Output of a DFT surrogate

| formula | theory | remark | electron barrier [eV] |
|---|---|---|---|
| FeAl on Si(111), with segregated B | ML-r2SCAN with HSE06 band edges | this method failed a lab check | 0.51 |
| SiGe (110) contacted by ScCu2Ga | ML-r2SCAN with HSE06 band edges | this method failed a lab check | 0.50 |